crystal & space group & theory & r2SCAN gap without the coupling [eV] \\
\hline
Ge5H7N9 & Pc & ML-r2SCAN meta-GGA & 3.3 \\
Ta₇O₁₉B & No. 6 & ML-r2SCAN meta-GGA & 3.0 \\
SnZnMg₂Fr₆Ge₂ & No. 2 & ML-r2SCAN meta-GGA & 0.4 \\
V₃RbO₈ & No. 11 & ML-r2SCAN meta-GGA & 2.2 \\
Bi6ZnO8(CrO4)2 & C2 & ML-r2SCAN meta-GGA & 2.1 \\
Ca₄AsSe₂Cl & No. 139 & ML-r2SCAN meta-GGA & 1.6 \\
GaCd₂AgO₂S₂ & No. 8 & ML-r2SCAN meta-GGA & 0.4 \\
C₂H₂CdClBi₃ & No. 15 & ML-r2SCAN meta-GGA & 0.9 \\
LiClO2 & Cmcm & ML-r2SCAN meta-GGA & 2.6 \\
SnAg₂Te₃ & No. 14 & ML-r2SCAN meta-GGA & 0.3 \\
Nb₂Tl₅Se₄Cl₉ & No. 71 & ML-r2SCAN meta-GGA & 1.5 \\
In₂CaGe₂O₈ & No. 147 & ML-r2SCAN meta-GGA & 3.1 \\
C₁₃Cl₁₀Br₂N₂ & No. 15 & ML-r2SCAN meta-GGA & 3.1 \\
Au₂LaO₄F & No. 123 & ML-r2SCAN meta-GGA & 1.5 \\
C₄H₈As₂Po₂S & No. 69 & ML-r2SCAN meta-GGA & 1.4 \\
KCdCl2F & P21/m & ML-r2SCAN meta-GGA & 4.4 \\
Li₃Rb₁₂KCs₄I₂₀ & No. 71 & ML-r2SCAN meta-GGA & 4.3 \\
UBaNaN₃ & No. 11 & ML-r2SCAN meta-GGA & 1.2 \\
Al₄SrSe₇ & No. 7 & ML-r2SCAN meta-GGA & 3.1 \\
IrScLaSeO₃F₇ & No. 5 & ML-r2SCAN meta-GGA & 2.6 \\
MgBi2Te4 & P-42m & ML-r2SCAN meta-GGA & 1.1 \\
Ca5V3O12Br & P63/m & ML-r2SCAN meta-GGA & 3.8 \\
K₂NaCa₂TiZr₇O₂₀H & No. 2 & ML-r2SCAN meta-GGA & 4.0 \\
PdMgSe₂O₈ & No. 63 & ML-r2SCAN meta-GGA & 1.6 \\